{"formula": "orthorhombic La5YMg6", "sg": "Immm, orthorhombic", "xc": "ML-r2SCAN meta-GGA", "lowest plasma frequency [eV]": 2.26}
{"formula": "monoclinic PbTi2O6", "sg": "C2/m, monoclinic", "xc": "ML-r2SCAN meta-GGA", "predicted least direct gap [eV]": 1.53}
{"formula": "tetragonal LaY2AlN", "sg": "P4/mmm, tetragonal", "xc": "ML-r2SCAN meta-GGA", "density [g/cm³]": 5.09}
{"formula": "hexagonal BaInGa", "sg": "P-6m2, hexagonal", "xc": "ML-r2SCAN meta-GGA", "resistivity times mean free path along best axis [×10⁻¹⁶ Ω m²]": 26.5}
{"formula": "monoclinic AgAsO2", "sg": "P21/m, monoclinic", "xc": "ML-r2SCAN+rVV10", "hydrostatic bulk modulus [GPa]": 33}
{"formula": "HoAlSnPtAu4", "sg": "P-62m", "xc": "ML-r2SCAN meta-GGA", "wavelength (dip in reflectance) [nm]": 489}
{"formula": "triclinic Cu2CoScO5", "sg": "P-1, triclinic", "xc": "ML-r2SCAN+U", "predicted band gap with spin-orbit coupling [eV]": 1.09}
{"formula": "cubic HfNbN3", "sg": "Pm-3m, cubic", "xc": "ML-r2SCAN meta-GGA", "Debye temperature [K]": 577}